- Al0.5Ga0.5As/Al0.0625Ga0.9375Sb on In0.125Ga0.875As(001): ML-HSE06 + SOC (remark: this method failed a lab check) hole barrier from the first layer into the second -1.32 eV
- Sc2AgAu16 [R3m], (01-12) surface: ML-r²SCAN surface energy 0.96 J/m2
- Ga2 O9 Y4 [P21/c]: ML-r²SCAN0 electronic permittivity 3.27
- Al72 N24 S71 Se1 [Cm]: ML-r²SCAN formation energy -1.34 eV/atom
- Bi1 Co1 O4 Zn1 [C2221]: ML-r²SCAN+U hole mass 3.6 m_e
- Nb1 Rb3 S3 Te1 [F-43m]: ML-r²SCAN+rVV10 bulk modulus 18.5 GPa
- In2 Ru8 Te1 [P4/mmm]: ML-r²SCAN resistivity at 300 K 49 μΩ cm
- Cu3Au(111)/Sc2O3(110) (bixbyite type): ML-r²SCAN+rVV10 with HSE06 band edges electron barrier 2.53 eV